Machine-learning estimates, not calculations

## Y2O3 (space group Ia-3), W migration by the interstitial mechanism, bixbyite, charge +3
surrogate DFT-r2SCAN results
migration barrier: 2.16 eV

## InGaZnO4 (space group P2/m, #10), yttrium–oxygen complex (Y(Zn)–O(i)), chemically ordered alloy
surrogate DFT-HSE06 results
remark: shallow levels aren't counted
(+/2+) charge transition level above the VBM: 0.2 eV

## HfO2 (space group Pca21, #29), oxygen–tellurium complex (O(Hf)–Te(O))
ML-predicted DFT-HSE06 results
remark: shallow levels aren't counted
(6−/5−) charge transition level above the VBM: 5.93 eV

## alpha-Al2O3 (space group R-3c, #167), arsenic–carbon complex (As(Al)–C(O))
ML-estimated DFT-HSE06 results
E_bind (As(Al) (q = -2) + C(O) (q = -2) -> (As(Al)-C(O)) (q = -4), > 0 is attractive): -0.3 eV

## monoclinic ZrO2, aluminum–lithium complex (Al(Zr)–Li(Zr))
estimated DFT-HSE06 results
E_bind (neutral defects, > 0 is attractive): 1.37 eV

## 4H-SiC, aluminum–hydrogen complex (Al(C)–H(i))
surrogate DFT-HSE06 results
E_bind (E_F at midgap, > 0 is attractive): 1.68 eV

## rutile (TiO2), molybdenum–lithium complex (Mo(Ti)–Li(i))
ML-predicted DFT-HSE06 results
E_bind (Mo(Ti) (q = +1) + Li(i) (q = +1) -> (Mo(Ti)-Li(i)) (q = +2), > 0 is attractive): -0.04 eV

## Cu2O (space group Pn-3m), Fe on Cu's site next to Mg on Cu's site
estimated DFT-HSE06 results
E_bind (Fe(Cu) (q = +1) + Mg(Cu) (q = +1) -> (Fe(Cu)-Mg(Cu)) (q = +2), > 0 is attractive): -0.19 eV

## CaF2 (space group Fm-3m, #225), aluminum–chlorine complex (Al(Ca)–Cl(F))
surrogate DFT-HSE06 results
remark: shallow levels aren't counted
(2+/3+) charge transition level above the VBM: 0.84 eV

## cubic Sc2O3, arsenic–carbon complex (As(O)–C(i))
surrogate DFT-HSE06 results
remark: shallow levels aren't counted
(5+/7+) charge transition level above the VBM: 1.12 eV

## cubic BN, calcium–selenium complex (Ca(B)–Se(N))
surrogate DFT-HSE06 results
E_bind (Ca(B) (q = -1) + Se(N) (q = +1) -> (Ca(B)-Se(N)) (q = 0), > 0 is attractive): 0.88 eV

## bulk 2H-MoS2, Cu(i) migration, neutral
estimated DFT-r2SCAN results
migration barrier: 0.6 eV